Estimates for ideal, clean interfaces

surrogate r²SCAN+rVV10 predicts that Pm-3m NdHg(111) on P4/nmm Bi2OS2(001) (remark: this method failed a lab check: work of separation) has a work of separation per unit area of 1.91 J m⁻².